Rough figures, taken from calculations and perturbed at random

{"formula": "α-quartz germanium dioxide", "case": "Ge vacancy defect neighboring P replacing Ge", "xc": "approximate HSE06", "remark": "P_Ge–v_Ge(-3) may not be converged; P_Ge–v_Ge can rearrange into a lower defect", "(−1/−3) charge transition level above the VBM [eV]": 4.52}
{"formula": "c-boron nitride", "case": "B vacancy defect neighboring Si replacing B", "xc": "approximate HSE06", "(+1/0) charge transition level above the VBM [eV]": 1.5}
{"formula": "monoclinic hafnium oxide", "sg": "P2₁/c, monoclinic", "case": "F interstitial defect neighboring C replacing O", "xc": "approximate HSE06", "remark": "the host may rearrange around C_O–F_i(-1); C_O–F_i can rearrange into a lower defect", "(0/−1) charge transition level above the VBM [eV]": 3.36}
{"formula": "silicon", "case": "substitutional Pt impurity neighboring a substitutional As impurity", "xc": "approximate HSE06", "(0/−1) charge transition level above the VBM [eV]": 0.55}